Surrogate-model predictions

Calculations on ZnTe(110) with a MoC(10-10) overlayer with ML-r2SCAN+rVV10 (remark: this method failed a lab check: work of separation) yield a work of separation (WoS) of 1.02 J/m^2. With ML-r2SCAN+rVV10, we obtain for PrCuS2(001) with a V2O5(001) overlayer a work of separation (WoS) of 0.96 J/m^2. Calculations on F-43m BAs(110) on P21/c Ca3WO6(10-1) with ML-r2SCAN+rVV10 yield a work of separation (WoS) of 1.37 J/m^2. Calculations on HoS(100) with a Zr5Ge3(10-10) overlayer with ML-r2SCAN+rVV10 yield a work of separation (WoS) of 2.09 J/m^2. Calculations on CoPt(101) with a RhSi(110) overlayer with ML-r2SCAN+rVV10 yield a work of separation (WoS) of 3.29 J/m^2. With ML-r2SCAN+rVV10, we obtain for I41/amd Mo2N(001) on Pm-3m VTc(110) a work of separation (WoS) of 4.5 J/m^2. With ML-r2SCAN+rVV10, we obtain for P41212 Ti5Si4(101) on Pbam Ti9Se2(010) a work of separation (WoS) of 2.92 J/m^2. With ML-r2SCAN+rVV10, we obtain for P42/ncm AuI(001) on I4/mmm BaO2(001) a work of separation (WoS) of 0.29 J/m^2. Calculations on cubic C(111) with a KF(100) overlayer with ML-r2SCAN+rVV10 yield a work of separation (WoS) of 0.29 J/m^2. Calculations on CaF2(110) with a Pd(111) overlayer with ML-r2SCAN+rVV10 (remark: this method failed a lab check: work of separation) yield a work of separation (WoS) of 0.58 J/m^2. Calculations on Fm-3m Au(111) on P63/mmc Pt2Si3(0001) with ML-r2SCAN+rVV10 yield a work of separation (WoS) of 2.24 J/m^2. Calculations on V2GaC(0001) with a LaSe(100) overlayer with ML-r2SCAN+rVV10 yield a work of separation (WoS) of 2.16 J/m^2. Calculations on LaCuOSe(102) with a CsAu(110) overlayer with ML-r2SCAN+rVV10 yield a work of separation (WoS) of 0.65 J/m^2. Calculations on Fm-3m LaMg3(110) on Pm-3m TaIr3(110) with ML-r2SCAN+rVV10 yield a work of separation (WoS) of 4.03 J/m^2. Calculations on SrTl(100) with a V2B3(010) overlayer with ML-r2SCAN+rVV10 yield a work of separation (WoS) of 2.44 J/m^2. Calculations on CrB(010) with a rock-salt NbN(100) overlayer with ML-r2SCAN+rVV10 yield a work of separation (WoS) of 3 J/m^2. Calculations on ZrTe(11-20) with a MnAl(001) overlayer with ML-r2SCAN+rVV10 yield a work of separation (WoS) of 2.32 J/m^2. Calculations on tetragonal YSi2(101) with an Ir(100) overlayer with ML-r2SCAN+rVV10 yield a work of separation (WoS) of 4.94 J/m^2. Calculations on SnTe(100) with an Ir2Si(100) overlayer with ML-r2SCAN+rVV10 (remark: this method failed a lab check: work of separation) yield a work of separation (WoS) of 2.4 J/m^2. Calculations on the TiSi-ended Mn5Si3-structured Ti5Si3(0001)/Sn(100) interface with ML-r2SCAN+rVV10 (remark: this method has passed no lab check, and failed one on pairs that react) yield an interfacial cleavage energy of 1.79 J/m^2. Calculations on Ba2ZnAs2(010) with a NdSe(100) overlayer with ML-r2SCAN+rVV10 (remark: this method failed a lab check: work of separation) yield a work of separation (WoS) of 0.59 J/m^2. Calculations on InF3(10-14) with a ZrS(001) overlayer with ML-r2SCAN+rVV10 (remark: this method failed a lab check: work of separation) yield a work of separation (WoS) of 1.46 J/m^2. Calculations on PbO(100) with a PtCoO2(01-12) overlayer with ML-r2SCAN+rVV10 (remark: this method failed a lab check: work of separation) yield a work of separation (WoS) of 0.64 J/m^2. Calculations on BaAg2(011) with a TaN(10-10) [P-6m2] overlayer with ML-r2SCAN+rVV10 yield a work of separation (WoS) of 1.33 J/m^2.